Estimates, from a fitted model

Columns: ML-estimated thermal conductivity [W/(cm K)]; ML-estimated formation enthalpy [eV/atom]; ML-estimated Young modulus [GPa]; ML-estimated volume per atom [Å³]; ML-estimated shear modulus [gigapascals]
CuBr0.05Bi0.95S2: 0.0055 -0.36 59 22 23.6
Ca2.958Mn0.0026Cu0.0004Fe0.099Al1.94Si3O12: 0.072 -3.41 263 10.4 109
GaH10N2OF5: 0.0164 -1.37 38.6 8.1 15.2
LiMgZn: 0.70 -0.15 55 17.7 22.5
Lu0.995Nd0.005PO4: 0.088 -3.39 186 11.5 73
Sn4Se: 0.121 -0.21 53 28 19.2
CeBi1.2Ru4As10.8 (space group Im-3, cubic): 0.0321 -0.47 175 18.8 71
Mo5P1.23B1.77: 0.231 -0.43 350 12.5 132
As2S2O: 0.0184 -0.51 29.1 22 12.1
Se0.95S0.05O2: 0.0199 -0.84 34.4 14.7 13.3
NaNdCuWO6: 0.0225 -2.40 140 12.2 55
Cu2GeSe4 (space group P-42m, tetragonal): 0.0291 -0.27 44.8 22 17.3
Eu2Ge2O7 (space group C2/m, monoclinic): 0.0466 -2.71 132 13.9 47.1
ZnN: 0.082 0.10 169 11.2 67
BiYSe3: 0.0089 -1.17 52 28 20.5
BSbH4S4NF: 0.0105 -0.62 21.0 15.5 8.3
BeAl1.99Cr0.01O4: 0.312 -3.43 400 8.1 162
Li2TiSeO6: 0.0282 -2.07 149 10.4 59
NbCu3Se0.5S3.5: 0.0284 -0.70 65 20 26.5
SrGa2GeS6: 0.0101 -1.14 60 22 22.5
KLiMgSe2 (space group I4/mmm, tetragonal): 0.0175 -1.48 37.3 25 15.1
GaTe3: 0.0112 -0.28 39.6 32 16.3
BaCaS: 0.102 -1.70 40.3 35 16.2
FeSi3P4: 0.093 -0.36 195 16.2 78